## Pb2H8CdCl2N4S2 (Pmn21)
ML-r2SCAN+rVV10 results
valence-band hole effective mass: 1.30 m0

## TiAl intermetallic (Fm-3m), neutral Al vacancy, Al-rich
ML-r2SCANh results
formation energy E_f: 2.25 eV

## La3Dy7TaIr (C2221)
ML-r2SCAN meta-GGA results
enthalpy of formation: -0.16 eV atom⁻¹

## B in Al at 500 K
ML-r2SCAN meta-GGA results
GB segregation free energy: -0.84 eV

## C7H5MgNO5 (P21/c), neutral Mg vacancy, Mg-rich
ML-r2SCAN meta-GGA results
formation energy E_f: 9.38 eV

## P42/mnm IrO2(101) on Fm-3m ZrO2(111)
ML-r2SCAN+rVV10 with HSE06 band edges results
remark: this method failed a lab check
electron Schottky barrier: 2.41 eV

## sodium hafnium tin oxide Na2HfSn2O7 (C2/c)
ML-r2SCAN meta-GGA results
modulus of elasticity in shear: 56 GPa

## monolayer MoTe2 on TaC(100)
ML-r2SCAN+rVV10 with HSE06 band edges results
remark: this method failed a lab check
electron Schottky barrier: 0.27 eV

## Be3CdSn3GeSb8 (I-42d), Sb vacancy
ML-HSE06 hybrid DFT results
remark: further charges may be stable
charge-state transition level (-/0) referenced to the VBM: 0.11 eV

## Y4Ga3CuNiAu3 (R-3m)
ML-r2SCAN meta-GGA results
B0: 98 GPa

## 1L PtS2 contacted by NiTe2
ML-r2SCAN+rVV10 with HSE06 band edges results
remark: this method failed a lab check
electron Schottky barrier: 0.68 eV

## calcium indium oxide CaIn4O6 (Cmcm), (100) surface plane
ML-RPBE results
C adsorption energy (RPBE): 4.39 eV

## GaB2F9 (F222)
ML-r2SCAN meta-GGA results
B0: 21.5 GPa

## CsGdGe38Se8S32 (P-1)
ML-HSE06 hybrid DFT results
predicted VBM–CBM gap: 1.72 eV

## samarium chromium oxide Sm6CrO12 (R-3)
ML-r2SCAN meta-GGA results
B0: 146 GPa

## WNi4 on CdSe(000-1)
ML-r2SCAN with HSE06 band edges results
remark: this method failed a lab check
electron Schottky barrier: 0.25 eV

## cubic Ir3Ge7 (110)/orthorhombic BiVO4 (010) interface
ML-r2SCAN+rVV10 with HSE06 band edges results
remark: this method failed a lab check
electron Schottky barrier: 0.47 eV

## Ga3O3N (R-3m), N self-interstitial
ML-HSE06 hybrid DFT results
remark: further charges may be stable
charge-state transition level (0/+) referenced to the VBM: 2.17 eV

## amorphous Si0.64Y0.2Sr0.16O1.61N0.08
ML-HSE06 hybrid DFT results
remark: a learned potential made the glass
predicted electronic gap counting tail states: 5.11 eV

## sodium lithium rhodium fluoride Na8Li4Rh3F21 (P-1)
ML-r2SCAN meta-GGA results
valence-band hole effective mass: 31.3 m0

## Ti4VZn5 intermetallic (Pmna), (011) surface plane
ML-r2SCAN meta-GGA results
γ_surf: 1.90 J m⁻²

## P-3m1 BaMg2P2(10-11) on Fd-3m Si(100)
ML-r2SCAN+rVV10 results
remark: this method failed a lab check
interface separation energy: 1.11 J m⁻²

## KxNa1−xNbO3 (x = 0.5)/LaScO3 interface on KSbO3(001)
an ML model of a dielectric-dependent hybrid with spin–orbit coupling results
remark: this method failed a lab check
barrier height for electrons going from K0.5Na0.5NbO3 to LaScO3: 3.10 eV

## bilayer of NbRuS4
ML-r2SCAN+rVV10 results
remark: this method failed a lab check
separation work: 0.373 J m⁻²

## InS2 (P4/nmm), (111) surface
ML-RPBE results
DFT-RPBE CO adsorption energy: -0.17 eV

## vanadium sulfide V3S (Pm-3n)
ML-PBEsol with spin–orbit coupling results
ρ(300 K): 42.6 μΩ-cm

## niobium oxide Nb3O (P312), (11-23) surface plane
ML-RPBE results
H adsorption energy (RPBE): -1.01 eV

## Ag2ZnI4 (P2/m), (100) surface
ML-r2SCAN+rVV10 results
E_vac − E_VBM: 6.06 eV

## TcMo3S8 (P21212), at 300 K
ML-r2SCAN+rVV10 results
phonon thermal conductivity of the isotopically pure crystal: 48 W/(m K)

## Ga5P3Se3 (Pmm2)
an ML model of an optimally tuned hybrid with spin-orbit coupling results
predicted VBM–CBM gap: 1.80 eV

## erbium tantalum carbide Er2TaC2 (Pnma)
ML-r2SCAN meta-GGA results
free-carrier plasma frequency: 2.62 eV

## gadolinium scandium tungsten oxide GdScWO6 (P-31c)
ML-r2SCAN meta-GGA results
predicted VBM–CBM gap: 3.65 eV